Estimates from a network trained on simulations

With ML-r²SCAN, we obtain for the (Na_Sb + Sb_Na) defect complex in NaSb(AsO4)2 (No. 148) (charge: 0) a formation energy of a pair of neighbouring anti-site defects of 5.06 eV.